Surrogate-model predictions

Crystal & Method & Remark & Result \\
\hline
tetragonal NbGa$_{3}$(001) deposited on orthorhombic Sr$_{3}$P$_{4}$(110) & ML-r2SCAN+rVV10 & this method failed a lab check: work of separation & work of separation (WoS) 1.3 J/m^2 \\
cubic CoSi$_{2}$(110) deposited on tetragonal Sr$_{3}$Ti$_{2}$O$_{7}$(001) & ML-r2SCAN+rVV10 & this method failed a lab check: work of separation & work of separation (WoS) 0.8 J/m^2 \\
Pm-3m FeNi3(111) on Pmmn TaNi3(001) & ML-r2SCAN+rVV10 & - & work of separation (WoS) 4.8 J/m^2 \\
cubic HoRh(111) deposited on hexagonal Ru(10$\bar{1}$1) & ML-r2SCAN+rVV10 & - & work of separation (WoS) 4 J/m^2 \\
Fm-3m Pd(100) on P63/mcm Zr5Si3(0001) & ML-r2SCAN+rVV10 & - & work of separation (WoS) 5.1 J/m^2 \\
tetragonal RuIn$_{3}$(001) deposited on cubic YN(100) & ML-r2SCAN+rVV10 & - & work of separation (WoS) 1.1 J/m^2 \\
cubic HoNiSb(110) deposited on tetragonal KAgO(101) & ML-r2SCAN+rVV10 & - & work of separation (WoS) 1 J/m^2 \\
I4/mcm Ir3Si(101) on P63/mmc Ru(10-11) & ML-r2SCAN+rVV10 & - & work of separation (WoS) 5.5 J/m^2 \\
P4/mbm Ta3B2(100) on Pm-3m TbMg(110) & ML-r2SCAN+rVV10 & - & work of separation (WoS) 2.9 J/m^2 \\
Fm-3m Mg2Ge(110) on Fd-3m MgRh2O4(110) & ML-r2SCAN+rVV10 & - & work of separation (WoS) 3.4 J/m^2 \\
cubic VIr$_{3}$(110) deposited on orthorhombic Si$_{2}$N$_{2}$O(100) & ML-r2SCAN+rVV10 & this method failed a lab check: work of separation & work of separation (WoS) 3.4 J/m^2 \\
cubic CoAl(110) deposited on cubic Co$_{2}$MnGe(111) & ML-r2SCAN+rVV10 & - & work of separation (WoS) 4.3 J/m^2 \\
hexagonal Ta$_{3}$AlC$_{2}$(0001) deposited on hexagonal Mg(0001) & ML-r2SCAN+rVV10 & - & work of separation (WoS) 3.3 J/m^2 \\
R-3m Ti5Al2C3(0001) on Fm-3m SrO(100) & ML-r2SCAN+rVV10 & this method failed a lab check: work of separation & work of separation (WoS) 0.9 J/m^2 \\
Ca(111)/Sc-terminated ScB$_{2}$(11$\bar{2}$1) stack & ML-r2SCAN+rVV10 & this method has passed no lab check, and failed one on pairs that react & interfacial cleavage energy 1.4 J/m^2 \\
P-4m2 Ga2AsP(112) [zincblende (110)] on Fd-3m Si(100) & ML-r2SCAN+rVV10 & - & work of separation (WoS) 1.7 J/m^2 \\
Fd-3m HfMo2(111) on Pm-3m TmTl(111) & ML-r2SCAN+rVV10 & - & work of separation (WoS) 3.7 J/m^2 \\
Pnma PtGe(001) on Pbam Bi2Al4O9(010) & ML-r2SCAN+rVV10 & this method failed a lab check: work of separation & work of separation (WoS) 0.7 J/m^2 \\
hexagonal Ru(10$\bar{1}$1) deposited on cubic BeSe(100) & ML-r2SCAN+rVV10 & this method failed a lab check: work of separation & work of separation (WoS) 2.2 J/m^2 \\
Ba(110)/C49-type TiSi$_{2}$(001) stack & ML-r2SCAN+rVV10 & this method has passed no lab check, and failed one on pairs that react & interfacial cleavage energy 1.6 J/m^2 \\
P-421m BaTe3(100) on P-3m1 La2O3(0001) & ML-r2SCAN+rVV10 & - & work of separation (WoS) 0.4 J/m^2 \\
cubic BeTe(100) deposited on orthorhombic LaScO$_{3}$(100) & ML-r2SCAN+rVV10 & - & work of separation (WoS) 1.6 J/m^2 \\
tetragonal MgGeP$_{2}$(001) deposited on tetragonal Cu$_{2}$S(101) & ML-r2SCAN+rVV10 & - & work of separation (WoS) 0.9 J/m^2 \\
Pm-3m BaSnO3(100) on I4/mcm KN3(001) & ML-r2SCAN+rVV10 & - & work of separation (WoS) 0.7 J/m^2 \\